Estimated by a model fitted to DFT

1. K(110) on VN(001) (rock salt structure): ML-estimated r²SCAN+rVV10 (remark: this method has passed no lab check, and failed one on pairs that react) work of separation 0.66 J/m²
2. NiAl(110) on LaAlO3(10−14) (rhombohedral perovskite structure): ML-estimated r²SCAN+rVV10 (remark: this method failed a lab check: a work of adhesion's change between two substrates) work of separation 1.57 J/m²
3. P42/mnm TaO2(110) on P213 PdGa(100): ML-estimated r²SCAN+rVV10 work of separation 1.17 J/m²
4. P63/mmc Nb4AlC3(0001) on P63mc AlN(0001)A: ML-estimated r²SCAN+rVV10 (remark: this method failed a lab check: work of separation) work of separation 4.03 J/m²
5. CuZn(110)/YAlO$_{3}$(100): ML-estimated r²SCAN+rVV10 (remark: this method failed a lab check: a work of adhesion's change between two substrates) work of separation 1.11 J/m²
6. TiAl(101)/Li$_{2}$O(111): ML-estimated r²SCAN+rVV10 (remark: this method failed a lab check: a work of adhesion's change between two substrates) work of separation 0.81 J/m²
7. hexagonal NbN(10$\bar{1}$0)/KTbS$_{2}$(10$\bar{1}$4): ML-estimated r²SCAN+rVV10 (remark: this method failed a lab check: work of separation) work of separation 0.69 J/m²
8. P4/mmm MnPt(101) on P63/mmc SrAgP(10-10): ML-estimated r²SCAN+rVV10 (remark: this method failed a lab check: work of separation) work of separation 1.58 J/m²